These calculated values have been blurred a little, so none is exact

monoclinic HfO$_{2}$ (P2$_{1}$/c), Ti$_\text{Hf}$–Zr$_\text{Hf}$ center / approximate HSE06 hybrid DFT / ε(-/2-) − E$_{v}$ 4.73 eV
α-Al$_{2}$O$_{3}$ (R$\bar{3}$c), Mg$_\text{Al}$–Mg$_\text{Al}$ center / approximate HSE06 hybrid DFT (remark: the host may rearrange around Mg_Al–Mg_Al(+2)) / ε(2+/+) − E$_{v}$ -0.26 eV